Estimates for ideal, clean interfaces

With ML-predicted r²SCAN+rVV10, we obtain for calcium hydride chloride (001) (P4/nmm) covered by LaMg2(100) (Fd-3m) (remark: this method failed a lab check: work of separation) a work of separation of 0.27 J/m².

Calculations on zirconium diboride (11-20) (P6/mmm) covered by dicobalt boride (211) (I4/mcm) with ML-predicted r²SCAN+rVV10 yield a work of separation of 4.14 J/m².

Calculations on alumina(11-23) (R-3c) covered by Nb3Au(100) (Pm-3n) with ML-predicted r²SCAN+rVV10 (remark: this method failed a lab check: work of separation) yield a work of separation of 2.33 J/m².

Calculations on molybdenum digermanide (101) (Pnma) covered by nickel germanide (001) (Pnma) with ML-predicted r²SCAN+rVV10 yield a work of separation of 3.25 J/m².

Calculations on antimony selenide (100) (Pnma) covered by indium phosphide (100) (F-43m) with ML-predicted r²SCAN+rVV10 yield a work of separation of 0.43 J/m².

With ML-predicted r²SCAN+rVV10, we obtain for copper gallium diselenide (101) (I-42d) covered by nickel ditelluride (0001) (P-3m1) (remark: this method failed a lab check: work of separation) a work of separation of 0.41 J/m².

With ML-predicted r²SCAN+rVV10, we obtain for Ru4Si3(001) (Pnma) covered by tungsten(110) (Im-3m) a work of separation of 4.87 J/m².

Calculations on SrGeTeO6(11-20) (P312) covered by alumina(100) (C2/m) with ML-predicted r²SCAN+rVV10 yield a work of separation of 1.51 J/m².

With ML-predicted r²SCAN+rVV10, we obtain for platinum diarsenide (100) (Pa-3) covered by titanium trialuminide (001) (I4/mmm) (remark: this method failed a lab check: work of separation) a work of separation of 2.79 J/m².

Calculations on barium titanate (100) (P4mm) covered by NaTmS2(0001) (R-3m) with ML-predicted r²SCAN+rVV10 yield a work of separation of 0.91 J/m².

Calculations on dinickel silicide (001) (Pnma) covered by silver subfluoride (01-11) (P-3m1) with ML-predicted r²SCAN+rVV10 yield a work of separation of 1.95 J/m².

With ML-predicted r²SCAN+rVV10, we obtain for Ca(111) on Mo-ended Mo3Si(001) (A15 structure) (remark: this method has passed no lab check, and failed one on pairs that react) a work of separation of 2.21 J/m².

Calculations on Zr3GeO8(101) (I-42m) covered by molybdenum dioxide (101) (P4_2/mnm) with ML-predicted r²SCAN+rVV10 (remark: this method failed a lab check: work of separation) yield a work of separation of 2.31 J/m².

Calculations on P-421c Pd4S(100) on P42/mnm NiF2(100) with ML-predicted r²SCAN+rVV10 (remark: this method failed a lab check: work of separation) yield a work of separation of 0.76 J/m².

With ML-predicted r²SCAN+rVV10, we obtain for P63/mmc Ti2GaN(0001) on C2/m Zn2V2O7(110) (remark: this method failed a lab check: work of separation) a work of separation of 4.27 J/m².

With ML-predicted r²SCAN+rVV10, we obtain for R-3m Bi(0001) on Pnma YF3(101) (remark: this method failed a lab check: work of separation) a work of separation of 0.28 J/m².

Calculations on rhenium(10-11) (P6_3/mmc) covered by MnIr(101) (P4/mmm) with ML-predicted r²SCAN+rVV10 yield a work of separation of 4.99 J/m².

Calculations on silicon(110) (Fd-3m) covered by LaRu2(110) (Fd-3m) with ML-predicted r²SCAN+rVV10 (remark: this method failed a lab check: work of separation) yield a work of separation of 3.8 J/m².

With ML-predicted r²SCAN+rVV10, we obtain for rhodium monotelluride (10-10) (P6_3/mmc) covered by Zr5Al3C(10-10) (P6_3/mcm) a work of separation of 2.85 J/m².

Calculations on gallium oxide (10-11) (R-3c) covered by LaGa2(0001) (P6/mmm) with ML-predicted r²SCAN+rVV10 (remark: this method failed a lab check: work of separation) yield a work of separation of 2.98 J/m².

With ML-predicted r²SCAN+rVV10, we obtain for barium metasilicate (001) (P2_12_12_1) covered by NbIr3(111) (Pm-3m) (remark: this method failed a lab check: work of separation) a work of separation of 1.32 J/m².

Calculations on gold(III) oxide (100) (Fdd2) covered by scandium chloride (0001) (R-3) with ML-predicted r²SCAN+rVV10 yield a work of separation of 0.26 J/m².

Calculations on Pnma Ni2Ge(001) on R-3c Zr3O(10-11) with ML-predicted r²SCAN+rVV10 yield a work of separation of 4.32 J/m².

With ML-predicted r²SCAN+rVV10, we obtain for hafnium oxide (100) (P4_2/nmc) covered by Ti9Se2(100) (Pbam) (remark: this method failed a lab check: work of separation) a work of separation of 2.41 J/m².